1. a-Si0.69Nb0.31OxNy (N/(N+O) = 0.55): ML-r2SCAN+rVV10 (remark: a learned potential made the glass) density ρ 3.66 g/cc
2. CuTa3O8 in C2/m, O vacancy diffusion, ion charge: 2, path: the easiest: ML-HSE06 on a learned potential's paths activation energy for migration 1.08 eV
3. Sm5Ru4P4O6 in I4/mmm: ML-r2SCAN (remark: 4f levels left out) estimated bandgap energy 0.00 eV
4. PbZnO2 in Imm2, (1 1 0) face: ML-r2SCAN surface energy per unit area 0.54 J/m^2
5. a-Ga2O3-Al2O3-TiO2 (24.1 mol% Al2O3 and 21.4 mol% TiO2, balance Ga2O3): ML-r2SCAN with HSE06's shift (remark: a learned potential made the glass; this method failed a lab check) estimated Tauc-plot optical bandgap 4.23 eV
6. Y6Ir5Al7 in P6_3/mcm, (10-10) face: an ML model of the study of adsorption in HSE06+D4 (starting from r2SCAN's structures) E_ads(H) from HSE06+D4 -1.06 eV
7. LiPd in Pnma: ML-r2SCAN free-carrier plasma frequency 4.90 eV
8. a-Al0.6Si0.34La0.06OxNy (N/(N+O) = 0.12): an ML model of a learned potential density ρ 3.04 g/cc
9. F-43m ZnS(110) on P21/m TiS3(10-1): ML-r2SCAN+rVV10 with HSE06 band edges valence band lineup (ZnS measured from TiS3) -0.87 eV
10. La4CuTi3O12 in P-1, (100) surface: ML-r2SCAN surface energy per unit area 1.13 J/m^2
11. ScCuSi2 in P4/nmm, neutral Cu vacancy, Cu-rich: ML-r2SCAN formation energy 0.99 eV
12. Li2YTiO4 in Imm2: ML-r2SCAN+U hole eff. mass 7.2 mₑ